Predictions of a model fitted to DFT for materials that may not exist (not first-principles results):

compound	symmetry	system	functional	remark	result
Ta<sub>24</sub>Ni<sub>2</sub>Sb<sub>3</sub>S<sub>5</sub>	R-3m	-	ML-r2SCAN	-	estimated VBM–CBM gap 0.00 eV
Ba<sub>3</sub>Zr<sub>3</sub>Sb<sub>11</sub>Pd<sub>9</sub>Ru<sub>2</sub>	Amm2	-	ML-r²SCAN+rVV10	-	estimated VBM–CBM gap 0.00 eV
Ag3BiS3	R3c	(11-20) surface, from the bulk band edges	ML-r²SCAN+rVV10	-	IP 5.17 eV
BaSrTi<sub>2</sub>O<sub>6</sub> (110) [perovskite (100)]/NdBO<sub>3</sub> (100) interface, fit 2	-	-	ML-r²SCAN+rVV10	this method failed a lab check	ideal work of separation (W<sub>sep</sub>) 1.58 J m⁻²
In5Ni2Pt3	P2/m	-	ML-r2SCAN	-	room-temperature resistivity 11.6 uOhm cm
non-crystalline La<sub>0.78</sub>Hf<sub>0.22</sub>O<sub>1.61</sub>	-	-	ML-r2SCAN	a learned potential made the glass	DC dielectric constant 25.2
Y<sub>4</sub>SeS<sub>3</sub>	R-3m	-	ML-r2SCAN	-	bulk modulus B<sub>0</sub> 94 GPa
BaCuS<sub>2</sub>O<sub>7</sub>	Ama2	neutral missing sulfur atom (v<sub>S</sub>), sulfur chemical potential at its upper limit	ML-r2SCAN	-	E<sub>f</sub> 5.77 eV